Formula, Method, Remark, Mass density (ρ) [g/cm3]
amorphous Co36Sb33Al31 oxynitride with 44% N, ML-r2SCAN+rVV10, a learned potential made the glass, 5.08
a-As13Se50Si37, ML-r2SCAN+rVV10, a learned potential made the glass, 3.36
a-Si0.59Mg0.41O0.667N0.615, ML-r2SCAN+rVV10, a learned potential made the glass, 2.88
amorphous 34.1Y2O3-45GeO2-13.2In2O3-7.8Ga2O3 (mol%), ML-r2SCAN+rVV10, a learned potential made the glass, 5.31
amorphous 80.2SiO2-16.8Y2O3-3Al2O3 (mol%), ML-r2SCAN+rVV10, a learned potential made the glass, 3.19
amorphous Al55B18Nb16Fe11, ML-r2SCAN, a learned potential made the glass, 4.63
amorphous 56.2TeO2-32.4TiO2-8.1Bi2O3-3.2SiO2 (mol%), ML-r2SCAN+rVV10, a learned potential made the glass, 5.53
Mo59Ir34Al7 amorphous alloy, ML-r2SCAN, a learned potential made the glass, 13.07
amorphous Sb55Bi23Zn22 oxide, ML-r2SCAN+rVV10, a learned potential made the glass, 6.66
a-Ga33P44Al23, ML-r2SCAN, a learned potential made the glass, 4.09
amorphous 60.1WO3-20.3Y2O3-19.6La2O3 (mol%), ML-r2SCAN+rVV10, a learned potential made the glass, 6.22
amorphous 56SiO2-18.7Al2O3-14.7B2O3-10.7MgO (mol%), ML-r2SCAN+rVV10, a learned potential made the glass, 2.38
a-Ga19Si19Sn5Te57, ML-r2SCAN+rVV10, a learned potential made the glass, 4.87
amorphous 46.6Ta2O5-22.9Y2O3-30.5CaO (mol%), ML-r2SCAN+rVV10, a learned potential made the glass, 6.70
a-Sb23Bi10Te24S43, ML-r2SCAN+rVV10, a learned potential made the glass, 4.84
Fe80P14Hf6 amorphous alloy, ML-r2SCAN, a learned potential made the glass, 7.97
a-As21Sb19Se56S4, ML-r2SCAN+rVV10, a learned potential made the glass, 4.76
amorphous Ta73Sb15Zn12 oxide, ML-r2SCAN+rVV10, a learned potential made the glass, 7.20
amorphous Si78Ca14Y8 oxynitride with 48% N, ML-r2SCAN+rVV10, a learned potential made the glass, 3.02
amorphous Ta85Ca10Si5 oxide, ML-r2SCAN+rVV10, a learned potential made the glass, 7.00
amorphous Si88Co12 oxide, ML-r2SCAN+rVV10, a learned potential made the glass, 2.42
amorphous 62.7ZrO2-13.3Al2O3-16.9BaO-7.2Y2O3 (mol%), ML-r2SCAN+rVV10, a learned potential made the glass, 4.97
amorphous Te49Zn21Sn20W10 oxide, ML-r2SCAN+rVV10, a learned potential made the glass, 5.85
a-Ge11P5Se77S7, ML-r2SCAN+rVV10, a learned potential made the glass, 3.97
amorphous 54Ta2O5-41.3MgO-4.8Al2O3 (mol%), ML-r2SCAN+rVV10, a learned potential made the glass, 6.88
a-Hf0.74Zr0.26O1.106N0.596, ML-r2SCAN+rVV10, a learned potential made the glass, 8.82
"melt-quenched amorphous Si-Al-B-Mg-O-N (cation ratio Si:Al:B:Mg = 62:20:11:7, N/(N+O) = 0.46)", ML-r2SCAN+rVV10, a learned potential made the glass, 2.75
amorphous 67.5TeO2-32.5Bi2O3 (mol%), ML-r2SCAN+rVV10, a learned potential made the glass, 7.07
amorphous Hf84Fe16 oxide, ML-r2SCAN+rVV10, a learned potential made the glass, 9.01
a-Hf0.97La0.03O1.164N0.548, ML-r2SCAN+rVV10, a learned potential made the glass, 9.82
amorphous 30.7Ta2O5-49.7SiO2-19.6BaO (mol%), ML-r2SCAN+rVV10, a learned potential made the glass, 5.45
amorphous 92.3In2O3-7.7SnO2 (mol%), ML-r2SCAN+rVV10, a learned potential made the glass, 6.89